# Surrogate-model predictions

Calculations on cubic ZrN (100)/orthorhombic CaCl2 (010) with ML-r²SCAN+rVV10 with HSE06 band edges (remark: this method failed a lab check) yield an n-type Schottky barrier of 1.4 eV.